Ta₆InNi₂Pt₄Au in P4/nmm / ML-r2SCAN / imaginary part of the interband dielectric function at 2 eV 23.0
ScPd6Si2 in P4/mmm / ML-r2SCAN / imaginary part of the interband dielectric function at 2 eV 21.3
Y3PdGa3Ge2 in P-62m / ML-r2SCAN / imaginary part of the interband dielectric function at 2 eV 23.0
Sc₂RhIr in Fm-3m / ML-r2SCAN / imaginary part of the interband dielectric function at 2 eV 9.4
ZrAg₆Al₈ in R-3 / ML-r2SCAN / imaginary part of the interband dielectric function at 2 eV 29.5
Sc4RhCr3 in Pmmm / ML-r2SCAN / imaginary part of the interband dielectric function at 2 eV 14.5
Y3Ti3Al in C2/m / ML-r2SCAN / imaginary part of the interband dielectric function at 2 eV 20.2
BaPdGa₃ in I4mm / ML-r2SCAN / imaginary part of the interband dielectric function at 2 eV 13.3
La3SiCN in P-3m1 / ML-r2SCAN / imaginary part of the interband dielectric function at 2 eV 10.2
La3Rh2Ag2In4 in Immm / ML-r2SCAN / imaginary part of the interband dielectric function at 2 eV 18.9
Ba₂AuZn₃Y₄ in P4/mmm / ML-r2SCAN / imaginary part of the interband dielectric function at 2 eV 13.9
Ra₄AlIn₇Co₂₈ in Imm2 / ML-r2SCAN / imaginary part of the interband dielectric function at 2 eV 18.1
Sc₈Zn₄Cu₃Sn₉ in P-43n / ML-r2SCAN / imaginary part of the interband dielectric function at 2 eV 22.9
La₃Mn₃Ni₂ in C2/m / ML-r2SCAN / imaginary part of the interband dielectric function at 2 eV 20.6
Zn2Pt4Ge3Bi in P-4m2 / ML-r2SCAN / imaginary part of the interband dielectric function at 2 eV 18.9
Ba₂ZnGe₂As₂Pd₄Rh in I4mm / ML-r2SCAN / imaginary part of the interband dielectric function at 2 eV 11.0
Ni₂RuSe₄ in P-1 / ML-r2SCAN / imaginary part of the interband dielectric function at 2 eV 17.9
Pr₂C₂S in C2/c / ML-r2SCAN / imaginary part of the interband dielectric function at 2 eV 6.07
TaVW₂ in Fm-3m / ML-r2SCAN / imaginary part of the interband dielectric function at 2 eV 21.3
Hf₉W₄As in P6₃/mmc / ML-r2SCAN / imaginary part of the interband dielectric function at 2 eV 25.0
NbV3Pd12 in P4/mmm / ML-r2SCAN / imaginary part of the interband dielectric function at 2 eV 34.9
RbZrIn6Rh4 in Fd-3m / ML-r2SCAN / imaginary part of the interband dielectric function at 2 eV 17.6
Mg₃NiGa₃ in C2/m / ML-r2SCAN / imaginary part of the interband dielectric function at 2 eV 20.1
CaZn₅Al₂ in Immm / ML-r2SCAN / imaginary part of the interband dielectric function at 2 eV 25.7
Zr₂CuP in P2₁/m / ML-r2SCAN+rVV10 / imaginary part of the interband dielectric function at 2 eV 14.0
CuSbSi in F-43m / ML-r2SCAN / imaginary part of the interband dielectric function at 2 eV 20.7
Ca3Pd2Au in P4/mmm / ML-r2SCAN / imaginary part of the interband dielectric function at 2 eV 7.5
V₆GaP in Pm-3 / ML-r2SCAN / imaginary part of the interband dielectric function at 2 eV 31.4
IrInGa₂ in Cmcm / ML-r2SCAN / imaginary part of the interband dielectric function at 2 eV 19.7
Ca₂Pt₄InGa₃ in P-4m2 / ML-r2SCAN / imaginary part of the interband dielectric function at 2 eV 13.9
Y₂Ir₃Rh₂B₄ in Fmmm / ML-r2SCAN / imaginary part of the interband dielectric function at 2 eV 20.6
VAl₁₃ in C2/m / ML-r2SCAN / imaginary part of the interband dielectric function at 2 eV 40.2